Estimates, from a fitted model

# ML-estimated lattice thermal conductivity [W/m·K]; ML-estimated bulk modulus [GPa]; ML-estimated volume per atom [Å³]
PdRuP<sub>6</sub> = 14.1 140 16.08
BiIrTb = 2.85 120 22.7
SnCuInS<sub>4</sub> (I-4) = 3.62 46 22.3
Bi<sub>3</sub>SnKSe<sub>5</sub>S = 0.53 32 28.8
Ni<sub>6</sub>Mn<sub>25</sub>S<sub>27</sub> = 3.71 63 17.94
Bi<sub>2</sub>BaSe<sub>2</sub> = 0.89 39 32.7
BeRbSb (P6<sub>3</sub>/mmc) = 4.40 30 29.5
CrGeS<sub>3</sub> = 6.2 40 19.46
HgAgAsS<sub>4</sub> = 0.64 33 22.5
EuNa<sub>3</sub>CsSb<sub>2</sub> = 0.68 19 35.2
Cu<sub>0.007</sub>Ag<sub>0.003</sub>Bi<sub>2</sub>Se<sub>3</sub> = 0.89 40 28.4
Cu<sub>2</sub>GeS<sub>2.77</sub>Se<sub>0.23</sub> = 2.96 78 18.81
CoSb<sub>6</sub>Pd = 2.43 90 24.1
HfSb3 = 2.85 80 25.1
CsSmTe2 = 1.33 28 40.1
Ta<sub>0.64</sub>Nb<sub>0.16</sub>CoSb = 2.86 150 17.78
Ba0.4Sr0.6Cu2As2 = 1.65 60 19.74
Ru<sub>2</sub>InZr = 9.0 200 16.57
Mg5Ag2Se5O4 = 2.23 63 18.27
Eu<sub>0.4</sub>Sr<sub>1.6</sub>Cu<sub>6</sub>P<sub>5</sub> = 2.40 90 16.24
Ni<sub>1.68</sub>Os<sub>1.2768</sub>Ir<sub>0.0532</sub>P<sub>0.99</sub> = 3.93 270 12.10
SnCu<sub>3</sub>P<sub>7</sub> = 3.94 79 17.91
OsSn2Te = 2.74 90 23.8